Q: What does ML-r2SCAN give for amorphous Zr0.76Mo0.18Ni0.06 (remark: a learned potential made the glass)?
A: The gravimetric density is 7.11 g/cm³.

Q: What does ML-r2SCAN+U+rVV10 give for KMnPuCl6 (space group P-31c)?
A: The heat of formation is -2.13 eV atom⁻¹.

Task: estimate the ML-r2SCAN result for Ti2Re2HfC3 (space group R-3m).
Answer: predicted VBM–CBM gap 0.00 eV

Q: What does ML-HSE06 give for MgSc2Ag2PdAu3 (space group P-3m1)?
A: The predicted VBM–CBM gap is 0.00 eV.

Task: estimate the ML-r2SCAN+rVV10 result for the (310) facet of ScSbTe4 (space group C2/m).
Answer: surface energy γ 0.28 J/m²

Task: estimate the ML-r2SCAN result for RbScZr2O6 (space group P4212).
Answer: static εr 15.8

Q: What does ML-r2SCAN+rVV10 with HSE06 band edges give for Td-WTe2/1L-MoSe2 (remark: this method failed a lab check)?
A: The n-type Schottky barrier is 0.84 eV.

Task: estimate the ML-r2SCAN+rVV10 result for amorphous In0.43W0.26Sn0.16Ge0.15O2.04 (remark: a learned potential made the glass).
Answer: gravimetric density 6.40 g/cm³

Q: What does ML-r2SCAN give for Cl in W at 400 K?
A: The segregation free energy at grain boundaries (ΔF_seg) is -2.81 eV.

Q: What does ML-r2SCAN+rVV10 give for the B-terminated YB2(0001)–Ag(111) interface (remark: this method failed a lab check)?
A: The interface separation energy is 2.92 J/m².

Task: estimate the ML-HSE06 result for Ge on Ca's site in CaHfGe2S6 (space group R3) (remark: further charges may be stable).
Answer: trap level Et − Ev (0/+1) 0.49 eV

Q: What does ML-r2SCAN give for PdH on top of GaP(001)?
A: The interface energy per unit area is 0.08 J/m².